Learned estimates of DFT results for known or invented materials.

[ML-DFT (r2SCAN)] Ir6C5Sb (P-3m1): magnitude of the spin polarisation of the Fermi-level density of states = 5.5 %